Estimated by a model fitted to DFT

* h-BN, Mg-on-B substitution and an extra C atom between lattice sites side by side: ML-HSE06 binding energy (positive if they attract) (Fermi level at the conduction band's bottom) -0.21 eV
* hexagonal La2O3 (P-3m1), C on La's site next to Hf on La's site: ML-HSE06 binding energy (attraction positive) for C_La(-3) + Hf_La(+1) → C_La–Hf_La(-2) 0.98 eV
* α-quartz SiO2, I_O-Cu_i pair: ML-HSE06 association energy for I_O(+1) + Cu_i(+2) → I_O–Cu_i(+3) -1.2 eV
* bulk 2H-WS2, I occupying one S site and Li on the W sublattice on neighbouring sites: ML-predicted HSE06 binding energy (positive if they attract) (between neutral defects) 2.66 eV
* α-Al2O3, Li_Al substitution next to Y on the Al site: ML-estimated HSE06 charge-conserving binding energy for Li_Al(0) + Y_Al(0) → Li_Al–Y_Al(0) 0.74 eV
* HfZrO4 (Pc), nearest-neighbour configuration of I on the O sublattice and S on the O sublattice, an ordered alloy: ML-HSE06 energy released by the reaction I_O(-1) + S_O(0) → I_O–S_O(-1) 0.65 eV
* β-Si3N4, Se atom occupying a N site next to an O interstitial: ML-estimated HSE06 reaction energy gain for Se_N(+1) + O_i(-2) → Se_N–O_i(-1) 2.01 eV
* monoclinic ZrO2, complex of a W atom occupying a Zr site and Y on the Zr site: surrogate HSE06 fixed-charge binding energy (q = 0) 0.34 eV
* InGaZnO4 (P2/m), complex of La substituting for Zn and Mn on the Ga site, an ordered alloy: surrogate HSE06 binding energy (positive if they attract) (between neutral defects) 0.17 eV
* polar orthorhombic HfO2, interstitial Cr next to interstitial H: ML-predicted HSE06 binding energy for Cr_i(+4) + H_i(+1) → Cr_i–H_i(+5) -0.47 eV
* B4 ZnO, Ag substituting for Zn next to a Ni atom at an interstitial site: ML-predicted HSE06 binding energy in the neutral charge state 2.17 eV
* wurtzite AlN (P63mc), N vacancy beside substitutional As on the Al sublattice: ML-HSE06 binding energy with the Fermi level at mid-gap 1.13 eV
* zinc-blende InP, N-on-P substitution next to Na occupying one In site: surrogate HSE06 equilibrium binding energy at the valence band's top 0.71 eV
* diamond cubic Si (Fd-3m), 1NN complex of Ru occupying one Si site with one Cu atom in an interstitial position: ML-HSE06 binding energy for all-neutral constituents 0.92 eV
* β-Ga2O3, substitutional Zr on the Ga site in the first coordination shell of the Be interstitial: ML-HSE06 E_B (neutral) 0.18 eV
* CuAu-I ordered InGaAs2 (P-4m2), Y_Ga-H_i complex, an ordered alloy: estimated HSE06 reaction energy gain for Y_Ga(0) + H_i(+1) → Y_Ga–H_i(+1) 0.25 eV